Values estimated by a neural network for real and hypothetical materials

Nb(110) on C-ended W2C(110) (ζ-Fe2N structure) was studied in ML-r2SCAN+rVV10 (remark: this method failed a lab check), where its work of separation equals 4.44 J/m².
Within ML-DFT-r2SCAN, the Zr2Cu(20-1) surface (space group C2/m) is found to have a carbon adsorption energy calculated with the r²SCAN functional of 0.39 eV.
ScZr2Ru2 (space group Cmcm) was studied in ML-PBEsol + spin-orbit coupling, where its intrinsic resistivity at 300 K equals 15.3 μΩ cm.
Mg(Hg) in mercuric sulfide (space group P3_221) (in the growth that favours it most) was studied in ML-r2SCAN+rVV10 with HSE06 band edges (remark: further charges may be stable), where its defect formation energy with E_F halfway between the VBM and CBM equals 0.56 eV.
Within ML-DFT-r2SCAN, LaZn3P2 (space group P6/mmm) is found to have a plasma energy of 3.92 eV.
Within ML-DFT-r2SCAN, Vac(O)[0] in BaV2TeO8 (space group P2_1/c) (O-rich) is found to have a defect formation energy of 3.14 eV.
Within ML-DFT-r2SCAN, Al6O3(VO4)4 (space group C2) (remark: without LO-TO splitting) is found to have a highest optical phonon frequency at Γ of 1072 cm⁻¹.
Within ML-DFT-r2SCAN, the Zr3Ga2/Si(110) interface, with segregated W is found to have a γ_int of 0.11 J/m².